# Neural-network predictions for materials that may not exist (not first-principles results)

Calculations on 6H-SiC(0001) with a Ni₂In₃ overlayer with ML-r2SCAN meta-GGA yield an interface energy of 1.7 J/m^2.
Calculations on HfNi2Si2 on CdZnTe2(110) with ML-r2SCAN meta-GGA yield an interface energy of 1.2 J/m^2.